PbZr$_x$Hf$_{1-x}$O$_3$ (x = 0.5)/LaLuO$_3$ heterostructure on K$_{0.5}$Na$_{0.5}$Ta$_{0.75}$Nb$_{0.25}$O$_3$(001); an ML model of a dielectric-dependent hybrid with spin–orbit coupling (remark: this method failed a lab check); E$_v$(PbZr$_{0.5}$Hf$_{0.5}$O$_3$) - E$_v$(LaLuO$_3$): 0.19 eV
Ba$_x$Pb$_{1-x}$HfO$_3$ (x = 0.5)/Ba$_{0.5}$Pb$_{0.5}$Zr$_{0.75}$Hf$_{0.25}$O$_3$ heterostructure on Ba$_{0.5}$Sr$_{0.5}$Zr$_{0.25}$Sn$_{0.75}$O$_3$(001); an ML model of a dielectric-dependent hybrid with spin–orbit coupling (remark: this method failed a lab check); E$_v$(Ba$_{0.5}$Pb$_{0.5}$HfO$_3$) - E$_v$(Ba$_{0.5}$Pb$_{0.5}$Zr$_{0.75}$Hf$_{0.25}$O$_3$): 0.01 eV
SrHfO$_3$/KTa$_x$Nb$_{1-x}$O$_3$ (x = 0.25) heterostructure on Ca$_{0.5}$Pb$_{0.5}$Zr$_{0.5}$Hf$_{0.5}$O$_3$(001); an ML model of a dielectric-dependent hybrid with spin–orbit coupling (remark: this method failed a lab check); E$_v$(SrHfO$_3$) - E$_v$(KTa$_{0.25}$Nb$_{0.75}$O$_3$): -0.58 eV
LaScO$_3$/Ba$_x$Sr$_{1-x}$TiO$_3$ (x = 0.5) heterostructure on K$_{0.5}$Na$_{0.5}$NbO$_3$(001); an ML model of a dielectric-dependent hybrid with spin–orbit coupling (remark: this method failed a lab check); E$_v$(LaScO$_3$) - E$_v$(Ba$_{0.5}$Sr$_{0.5}$TiO$_3$): -0.26 eV
β-Lu0.5In1.5O3/β-AlGaO3 on β-Al0.75Ga1.25O3(−201); an ML model of a dielectric-dependent hybrid with spin–orbit coupling (remark: this method failed a lab check); E$_v$(β-Lu$_{0.5}$In$_{1.5}$O$_3$) - E$_v$(β-AlGaO$_3$): 1.05 eV
β-AlIn$_x$Ga$_{1-x}$O$_3$ (x = 0.25)/β-Al$_x$In$_{1-x}$GaO$_3$ (x = 0.5) heterostructure on β-AlGaO$_3$($\bar{2}$01); an ML model of a dielectric-dependent hybrid with spin–orbit coupling (remark: this method failed a lab check); E$_v$(β-AlIn$_{0.25}$Ga$_{0.75}$O$_3$) - E$_v$(β-Al$_{0.5}$In$_{0.5}$GaO$_3$): -0.48 eV
β-Al$_{0.5}$In$_{0.25}$Ga$_{1.25}$O$_3$/β-(Al$_x$Ga$_{1-x}$)$_2$O$_3$ (x = 0.375) heterostructure on β-Al$_{0.5}$Ga$_{1.5}$O$_3$($\bar{2}$01); an ML model of a dielectric-dependent hybrid with spin–orbit coupling (remark: this method failed a lab check); E$_v$(β-Al$_{0.5}$In$_{0.25}$Ga$_{1.25}$O$_3$) - E$_v$(β-Al$_{0.75}$Ga$_{1.25}$O$_3$): 0.31 eV
BaSnO$_3$/K$_{0.5}$Na$_{0.5}$Ta$_{0.25}$Nb$_{0.75}$O$_3$ heterostructure on BaSn$_{0.25}$Ti$_{0.75}$O$_3$(001); an ML model of a dielectric-dependent hybrid with spin–orbit coupling (remark: this method failed a lab check); E$_v$(BaSnO$_3$) - E$_v$(K$_{0.5}$Na$_{0.5}$Ta$_{0.25}$Nb$_{0.75}$O$_3$): -0.61 eV
BaTiO$_3$/SrHf$_x$Sn$_{1-x}$O$_3$ (x = 0.5) heterostructure on KNbO$_3$(001); an ML model of a dielectric-dependent hybrid with spin–orbit coupling (remark: this method failed a lab check); E$_v$(BaTiO$_3$) - E$_v$(SrHf$_{0.5}$Sn$_{0.5}$O$_3$): 0.99 eV
β-(Al$_x$Ga$_{1-x}$)$_2$O$_3$ (x = 0.375)/β-AlIn$_x$Ga$_{1-x}$O$_3$ (x = 0.5) heterostructure on β-AlIn$_{0.25}$Ga$_{0.75}$O$_3$($\bar{2}$01); an ML model of a dielectric-dependent hybrid with spin–orbit coupling (remark: this method failed a lab check); E$_v$(β-Al$_{0.75}$Ga$_{1.25}$O$_3$) - E$_v$(β-AlIn$_{0.5}$Ga$_{0.5}$O$_3$): -0.37 eV
BaTiO$_3$/LaAl$_x$Lu$_{1-x}$O$_3$ (x = 0.75) heterostructure on KTaO$_3$(001); an ML model of a dielectric-dependent hybrid with spin–orbit coupling (remark: this method failed a lab check); E$_v$(BaTiO$_3$) - E$_v$(LaAl$_{0.75}$Lu$_{0.25}$O$_3$): -0.03 eV
β-Al$_{1.25}$In$_{0.25}$Ga$_{0.5}$O$_3$/β-(Al$_x$Ga$_{1-x}$)$_2$O$_3$ (x = 0.25) heterostructure on β-AlGaO$_3$(010); an ML model of a dielectric-dependent hybrid with spin–orbit coupling (remark: this method failed a lab check); E$_v$(β-Al$_{1.25}$In$_{0.25}$Ga$_{0.5}$O$_3$) - E$_v$(β-Al$_{0.5}$Ga$_{1.5}$O$_3$): -0.20 eV